Surrogate-model predictions

Crystal  Functional  Remark  Work of separation [J m-2]
Pnma SrRuO3(010) on Pca21 Bi2MoO6(100)  ML-predicted r2SCAN+rVV10  this method failed a lab check: work of separation  1.29
Pm-3m HoTl(111) on P6/mmm VB2(10-11)  ML-predicted r2SCAN+rVV10  -  2.47
P6/mmm VB2(10-12) on Pm-3m Ti3AlN(110)  ML-predicted r2SCAN+rVV10  -  5.05
Pmmn TaNi3(100) on P4/mmm FeNi(101)  ML-predicted r2SCAN+rVV10  -  5.14
P63/mmc V2GaC(0001) on R-3m CdCl2(0001)  ML-predicted r2SCAN+rVV10  this method failed a lab check: work of separation  1.51
P3221 CaIr2P2(10-10)/P2/c MgWO4(010) junction  ML-predicted r2SCAN+rVV10  -  0.9
IrSi(011)–Ta(110) interface  ML-predicted r2SCAN+rVV10  this method has passed no lab check, and failed one on pairs that react  4.44
P63/mmc Tl(10-11)/Im-3m W(110) junction  ML-predicted r2SCAN+rVV10  -  2.29
Pb(111) on Si3N4(10−10) (β-silicon nitride structure)  ML-predicted r2SCAN+rVV10  this method failed its lab check  0.7
Pnma BaBr2(001)/Pnma ThS2(001) junction  ML-predicted r2SCAN+rVV10  -  0.58
TiAl-terminated Ti3AlN(001)–Al(111) interface  ML-predicted r2SCAN+rVV10  this method has passed no lab check, and failed one on pairs that react  2.43
Pm-3n Nb3Ge(100)/Im-3m Mo(110) junction  ML-predicted r2SCAN+rVV10  -  4.48